Machine-learning estimates, not calculations

estimated HSE06 run on hafnium oxide in Pca2₁, No. 29, defect pair of a Nb-for-Hf substitution and a Hf vacancy defect finished: binding energy (positive if they attract) (Nb_Hf(+1) + v_Hf(-1) → Nb_Hf–v_Hf(0)) = 0.58 eV
ML-predicted HSE06 run on hafnium silicate in I4₁/amd, No. 141, defect pair of a Ge-for-Hf substitution and the K interstitial finished: binding energy (positive if they attract) (Ge_Hf(-2) + K_i(+1) → Ge_Hf–K_i(-1)) = 1.67 eV
surrogate HSE06 run on bixbyite indium oxide, defect pair of a F-for-O substitution and the vanadium interstitial finished: binding energy (positive if they attract) (F_O(+1) + vanadium_i(+1) → F_O–vanadium_i(+2)) = -0.29 eV
estimated HSE06 run on sapphire (alumina), defect pair of a C-for-Al substitution and a Na-for-Al substitution finished: binding energy (positive if they attract) (Fermi level at mid-gap) = 1.74 eV
ML-predicted HSE06 run on rhombohedral lanthanum aluminate in R3̄c, No. 167, defect pair of a Re-for-Al substitution and a Si-for-Al substitution finished: binding energy (positive if they attract) (between neutral defects) = 0.91 eV
ML-estimated HSE06 run on low quartz (silica), defect pair of an O vacancy defect and the F interstitial finished: binding energy (positive if they attract) (Fermi level at the conduction band's bottom) = 0.45 eV
estimated HSE06 run on wurtzite AlN in P63mc, Mn on Al's site next to S on N's site finished: binding energy (positive if they attract) (Fermi level at mid-gap) = 1.03 eV
ML-HSE06 run on germanium, defect pair of a C substitutional and the Na interstitial finished: binding energy (positive if they attract) (Fermi level at mid-gap) = -0.13 eV
ML-predicted HSE06 run on β-gallium oxide, defect pair of an Y-for-Ga substitution and a native O interstitial finished: binding energy (positive if they attract) (Y_Ga(0) + O_i(+1) → Y_Ga–O_i(+1)) = 0.37 eV
estimated HSE06 run on 4H-silicon carbide, defect pair of a Ga-for-Si substitution and a Te-for-Si substitution finished: binding energy (positive if they attract) (Ga_Si(-1) + Te_Si(+1) → Ga_Si–Te_Si(0)) = 0.51 eV
ML-predicted HSE06 run on diamond (carbon), defect pair of a F substitutional and a Mg substitutional finished: binding energy (positive if they attract) (F_C(+1) + Mg_C(+1) → F_C–Mg_C(+2)) = 5.13 eV
surrogate HSE06 run on β-silicon nitride, defect pair of a Mg-for-Si substitution and a Zn-for-Si substitution finished: binding energy (positive if they attract) (Mg_Si(-1) + Zn_Si(0) → Mg_Si–Zn_Si(-1)) = 0.72 eV
ML-estimated HSE06 run on monoclinic zirconia, defect pair of a Nb-for-Zr substitution and a Zn-for-Zr substitution finished: binding energy (positive if they attract) (Nb_Zr(+1) + Zn_Zr(-1) → Nb_Zr–Zn_Zr(0)) = 0.44 eV
ML-HSE06 run on gallium arsenide, defect pair of As on the Ga site and the Na interstitial finished: binding energy (positive if they attract) (As_Ga(0) + Na_i(+1) + 2 e⁻ → As_Ga–Na_i(-1)) = 0.37 eV
ML-estimated HSE06 run on cubic scandium oxide in Ia3̄, No. 206, defect pair of a C-for-O substitution and a Ge-for-Sc substitution finished: binding energy (positive if they attract) (C_O(-2) + Ge_Sc(-1) → C_O–Ge_Sc(-3)) = 0.39 eV
ML-estimated HSE06 run on ordered Hf₀.₅Zr₀.₅O₂ in Pc, No. 7, defect pair of a Re-for-Hf substitution and a Sc-for-Hf substitution, ordered alloy finished: binding energy (positive if they attract) (between neutral defects) = 3.21 eV